Estimates for ideal, clean interfaces

ML-estimated r2SCAN+rVV10 run on TiC(100) on top of Sb2Te(0001) finished: separation work = 0.67 J/m2
ML-estimated r2SCAN+rVV10 run on BeAl2O4(100)–Ru(0001) interface (remark: this method failed a lab check: a work of adhesion's change between two substrates) finished: ideal work of separation (W_sep) = 1.69 J/m2